Output of a DFT surrogate for possibly hypothetical materials (not first-principles results)

With ML-r2SCAN and HSE06, we obtain for SnCdF6 (space group R-3) a high-frequency dielectric constant of 2.14.
Calculations on a vacancy on the O sublattice (V_O) in Al3Sr3Ge2SbO14 (space group P321) (under the most favorable growth conditions for the defect) with ML-r2SCAN with HSE06 band edges (remark: further charges may be stable) yield an E_form (EF at midgap) of 1.45 eV.
With ML-r2SCAN+rVV10, we obtain for Sn2YLuBaSe (space group Amm2) a predicted band-gap energy of 0.00 eV.
With ML-DFT (r2SCAN), we obtain for ZnV2SiSe5S2 (space group Pa-3) a low-frequency dielectric constant of 13.4.
Calculations on O on F's site in Ag2TaO3F (space group C2/c) (in the growth that favours it most) with ML-r2SCAN with HSE06 band edges (remark: further charges may be stable) yield an E_form (EF at midgap) of 0.46 eV.
With ML-DFT (r2SCAN), we obtain for Rh5MgSc6 (space group Immm) a modulus of rigidity (G) of 48.1 GPa.
Calculations on TaCrSrBaO6 (space group F-43m) with ML-DFT (r2SCAN) yield a low-frequency dielectric constant of 26.3.
With ML-DFT (r2SCAN), we obtain for a-Fe75La2B23 (remark: a learned potential made the glass) a formation energy of 0.03 eV/atom.
With ML-DFT (r2SCAN), we obtain for CdSnSb2 (space group I-42d) a Drude plasma energy ħΩ_p of 0.89 eV.
With ML-r2SCAN+rVV10 with HSE06 band edges, we obtain for InSe monolayer in contact with Cu3Au (111) (remark: this method failed a lab check) an n-type SBH of 0.28 eV.
With ML-r2SCAN+rVV10 with HSE06 band edges, we obtain for tetragonal SnO2 (100) with a rhombohedral NdAlO3 (11-20) overlayer (remark: 4f levels left out) a band offset VBM(NdAlO3) − VBM(SnO2) of 0.19 eV.
With ML-DFT (r2SCAN), we obtain for Ni and Gd on each other's sites in GdNiSb2 (space group P4/nmm) (charge: 0) a formation energy of a close antisite pair of 3.09 eV.
With ML-r2SCAN+rVV10, we obtain for non-crystalline (B2O3)0.344(SiO2)0.473(Lu2O3)0.115(Al2O3)0.069 (remark: a learned potential made the glass) an E of 58 GPa.
Calculations on the (10-11) surface of Zn20GeN3 (space group P-3m1) with ML-r2SCAN+rVV10 yield a surface energy σ of 0.95 J/m².
Calculations on BaGeMoO6 (space group P312) with ML-r2SCAN+rVV10 yield a modulus of rigidity (G) of 40.0 GPa.
Calculations on Ca2Tc3O8 (space group I41/amd) (at 300 K) with ML-DFT (r2SCAN) yield an isotopically pure κph of 7.7 W/mK.